Surrogate-model predictions for real and hypothetical materials.

- Y5Zn12Al2 (C2/m): ML-r2SCAN electronic density of states at the Fermi level N(EF) 0.435 per eV per atom